Estimates, from a fitted model

# ML-estimated Young's modulus [GPa]; ML-estimated bulk modulus B [gigapascals]
Ir6Cu16Ge7: 148 169
Y<sub>0.15</sub>Zr<sub>0.85</sub>O<sub>1.926</sub>: 216 177
Fm-3m TiAl<sub>0.63</sub>Si<sub>0.37</sub>Ni<sub>2</sub>: 180 173
Ti4HfAl4N: 222 131
Cu<sub>6</sub>Pb<sub>5</sub>: 66 65
Na<sub>2</sub>Ge<sub>2</sub>O<sub>5</sub>: 77 56
TiGa<sub>11</sub>: 81 70
SrZrMnNbNiC<sub>5</sub>: 231 169
NaAl<sub>0.96</sub>Ga<sub>0.04</sub>Ge: 51 38.3
Co0.93Pd1.07: 187 184
Sr3HfSiGeO9: 183 139
La<sub>0.74</sub>Ho<sub>2.26</sub>NbO<sub>7</sub>: 193 137
Zr<sub>5</sub>Bi<sub>3</sub>Co: 143 105
Gd<sub>0.28</sub>Zr<sub>0.72</sub>N: 352 207
Zr<sub>5</sub>Ga<sub>3</sub>: 162 108
Sn<sub>0.95</sub>Zn<sub>0.05</sub>: 51 50
Ti4VAl4As: 210 127
Hf<sub>0.78</sub>Ta<sub>0.22</sub>B: 422 228
Ta<sub>2</sub>RhC: 285 266
Si0.05Sb0.95: 54 40.9
TiC<sub>0.931</sub>N<sub>0.049</sub>: 471 245
HfTa<sub>4</sub>Ti<sub>4</sub>N: 203 169
Nb<sub>0.9</sub>P<sub>0.1</sub>N<sub>0.98</sub>: 401 278
Fm-3m Ta<sub>0.49</sub>Zr<sub>0.51</sub>C: 489 279